Crystal; Space group; System; Method; Heat of solution from its element [eV]
Zn; Im-3m; dilute Sn solute; ML-r2SCAN meta-GGA; 0.88